Approximate values from a learned model for known or invented materials (not simulated directly):

ML-r2SCAN+rVV10 run on Au₂₈Hg₃Ag₄Nd₃Sr₁₆ [C2/m, #12] finished: shear modulus of elasticity = 20.1 GPa
ML-DFT-r2SCAN run on CeNiSc4 [P3m1] finished: shear modulus of elasticity = 27.6 GPa